64.9SnO$_2$-20.9In$_2$O$_3$-14.2Ga$_2$O$_3$ glass (mol%) by ML-r2SCAN with HSE06's shift (remark: a learned potential made the glass; this method failed a lab check) => refractive index at 633 nm 2.062
68.4TiO$_2$-24.6ZrO$_2$-7Ta$_2$O$_5$ glass (mol%) by ML-r2SCAN with HSE06's shift (remark: a learned potential made the glass; this method failed a lab check) => refractive index at 633 nm 2.336
amorphous Ge0.71Ca0.29O0.68N0.68 by ML-r2SCAN with HSE06's shift (remark: a learned potential made the glass; this method failed a lab check) => refractive index at 633 nm 2.014
71.8TeO$_2$-14.1Bi$_2$O$_3$-9Al$_2$O$_3$-5.1Ga$_2$O$_3$ glass (mol%) by ML-r2SCAN with HSE06's shift (remark: a learned potential made the glass; this method failed a lab check) => refractive index at 633 nm 2.126